# Properties predicted by machine learning for possibly hypothetical materials (not first-principles results)

We ran ML-DFT (r2SCAN) on Cs1 O3 Rb1 Zr1 (space group No. 15) and found that its electronic part of the relative permittivity at the r²SCAN level is 3.16.
We ran ML-DFT (r2SCAN) on Ge4 Li1 Lu4 (space group No. 62) and found that its plasma energy is 2.15 eV.
We ran ML-DFT (r2SCAN) on K2Zn2PdTe3 (space group P-4m2) and found that its bulk modulus is 33.6 GPa.
When LiGaSrSe4 (space group Cm) is calculated with ML-DFT (r2SCAN), the electronic part of the relative permittivity at the r²SCAN level is 6.19.